entry: Al<sub>2</sub>Ga<sub>0.15</sub>B<sub>2.85</sub>HO<sub>8</sub> | ML-estimated band-gap energy | 7.30 eV